compound	space group	method	interband part of Im ε(ω) at a photon energy of 0.5 eV
Nb3BiNS	P21/m	ML-r2SCAN+rVV10	46